Ge24H38Mn4I6N4O4 [P-1]; ML-r²SCAN+rVV10; electron effective mass 1.9 m_e
lanthanum cerium thorium oxide (La2CeTh4O13) [P1]; ML-r2SCAN meta-GGA; electron effective mass 28 m_e
Pb4ScTa3O13 [R3m]; ML-r2SCAN meta-GGA; electron effective mass 0.5 m_e
Sr5Se4S [I4/mmm]; ML-r²SCAN+rVV10; electron effective mass 0.4 m_e
magnesium yttrium oxide (MgYO6) [R-3]; ML-r2SCAN meta-GGA; electron effective mass 9 m_e
C12H9YO4 [P-1]; ML-r²SCAN+rVV10; electron effective mass 6 m_e
K2HfSeS2 [Cmcm]; ML-r²SCAN+rVV10; electron effective mass 0.7 m_e
lanthanum nickel chromium oxide (LaNiCrO5) [P-1]; ML-r²SCAN+U; electron effective mass 4 m_e
EuGe(BO3)2 [R-3]; ML-r2SCAN meta-GGA; electron effective mass 0.8 m_e
tungsten technetium oxide (W2Tc2O13) [C2/m]; ML-r²SCAN+U; electron effective mass 1.9 m_e
Cu2MgSiSeS3 [Pmn21]; ML-r²SCAN, without spin-orbit coupling, over all directions; electron effective mass 0.27 m_e
Ca2AsBr [P1]; ML-r²SCAN+rVV10; electron effective mass 0.6 m_e